crystal & space group & theory & remark & result \\
\hline
Ba2Ni3PdGe4 & P-4m2 & ML-r²SCAN & - & formation energy -0.5 eV/atom \\
tetragonal InGaAs2(100) [zincblende (110)] deposited on monoclinic SrSiO3(11-1) & - & ML-r2SCAN+rVV10 & this method failed a lab check & work of separation 0.7 J/m² \\